compound	space group	theory	ε″ (interband, 0.75 eV)
trigonal V2Mo	P-3	ML-DFT-r2SCAN	51
CaPt4Zn	F-43m	ML-DFT-r2SCAN	47.7
tetragonal Y2Ti2Si2C	I4/mmm	ML-DFT-r2SCAN	21.8
La4Nb2CN	Cmcm	ML-DFT-r2SCAN	40.1
orthorhombic Ca5MgPd6	Immm	ML-DFT-r2SCAN	50.1
orthorhombic Sc2Co2In	Cmmm	ML-DFT-r2SCAN	30.3
tetragonal NiAl4	P4/nbm	ML-DFT-r2SCAN	67
Ga6Ni2PdRu4	Pmmn	ML-DFT-r2SCAN	31.6
orthorhombic AuZn5Ga2	Pbam	ML-DFT-r2SCAN	83
tetragonal Sc2Rh5InGe2	P4/mbm	ML-DFT-r2SCAN	38.0
orthorhombic MgSIr2	Cmmm	ML-DFT-r2SCAN	20.5
tetragonal BaYNiCO3	I4mm	ML-r2SCAN+U	3.14